| crystal | symmetry | system | functional | heat of solution from its element [eV] |
|---|---|---|---|---|
| Mg | P6_3/mmc, No. 194 | dilute Y solute | ML-r²SCAN | 0.15 |
| Ir | Fm-3m, No. 225 | dilute Sc solute | ML-r²SCAN | -2.41 |
| Rh | Fm-3m, No. 225 | dilute Nb solute | ML-r²SCAN | -2.01 |
| C | P6_3/mmc, No. 194 | dilute Ru solute | ML-r²SCAN+rVV10 | 5.32 |
| Sb | R-3m, No. 166 | dilute Sn solute | ML-r²SCAN+rVV10 | 0.05 |
| Zr | P63/mmc | dilute Si solute | ML-r²SCAN | -0.98 |
| Cr | Im-3m, No. 229 | dilute Ga solute | ML-r²SCAN | -0.15 |
| ε-Co | P4_132, No. 213 | dilute Se solute | ML-r²SCAN | 0.65 |
| Ni | Fm-3m, No. 225 | dilute Ba solute | ML-r²SCAN | 5.00 |
| V | Im-3m, No. 229 | dilute Sn solute | ML-r²SCAN | -0.46 |
| bcc Ta | - | dilute Ag solute | ML-r²SCAN | 1.00 |
| body-centered cubic W | - | dilute Ir solute | ML-r²SCAN | 0.73 |
| Ca | I4/mmm, No. 139 | dilute Al solute | ML-r²SCAN | -0.09 |
| Sn | I41/amd | dilute Ga solute | ML-r²SCAN | 0.26 |
| Pd | P6_3/mmc, No. 194 | dilute Co solute | ML-r²SCAN | -0.18 |
| Fe | Fm-3m, No. 225 | dilute As solute | ML-r²SCAN | 0.10 |